Calculated results with some random noise added

Q: What does approximate HSE give for Cl on C's site next to Ga on Si's site in 4H-SiC (space group P63mc)?
A: The E_b for n-type limit, E_F = E_c (positive if bound) is 0.63 eV.

Q: What does approximate HSE give for Ti on Zr's site next to a vacancy of Zr in monoclinic ZrO2 (space group P21/c) (remark: the host may rearrange around Ti_Zr–v_Zr(0); Ti_Zr–v_Zr can rearrange into a lower defect; the host may rearrange around v_Zr(0); v_Zr can rearrange into a lower defect)?
A: The E_b for (Ti_Zr-V_Zr)⁰ formed from Ti_Zr⁰ + V_Zr⁰ (positive if bound) is 0.52 eV.

Q: What does approximate HSE give for C_O–H_i in bixbyite In2O3?
A: The E_b for (C_O-H_i)⁺¹ formed from C_O⁺² + H_i⁺¹ + 2 e⁻ (positive if bound) is 0.83 eV.

Q: What does approximate HSE give for Si_Hf–Y_Hf in o-HfO2 (space group Pca2_1)?
A: The E_b for E_F = E_v + E_g/2 (positive if bound) is 0.45 eV.

Q: What does approximate HSE give for Ge_Si–Mg_Si in low quartz (SiO2) (remark: the host may rearrange around Ge_Si–Mg_Si(+2); the host may rearrange around Mg_Si(+1); a lower state of Mg_Si(+1) may be missing)?
A: The E_b for (Ge_Si-Mg_Si)⁺² formed from Ge_Si⁰ + Mg_Si⁺¹ + h⁺ (positive if bound) is 0.58 eV.